Estimates, from a fitted model

# ML-estimated Debye temperature θ_D [kelvins]; ML-estimated formation enthalpy [eV/atom]; ML-estimated atomic volume [Å³ per atom]; ML-estimated thermal conductivity [W/mK]
BaCo13: 365, 0.02, 13.14, 25
B$_{2}$Bi$_{13}$Te$_{3}$: 123, -0.02, 31.3, 3.6
Mn$_{2}$P$_{5}$Pr$_{4}$: 309, -1.4, 21.5, 2.4
Li$_{0.4}$W$_{0.95}$S$_{0.05}$O$_{3}$ [No. 204]: 345, -2.2, 12.63, 2.5
CaFe$_{2}$Sn$_{2}$: 258, -0.24, 20.6, 5.6
Ir$_{7}$Ta$_{3}$: 371, -0.65, 15.00, 34
Eu$_{5}$Ni$_{3}$: 155, -0.19, 27.9, 3.2
CuIn$_{3}$Pr: 239, -0.45, 22.9, 31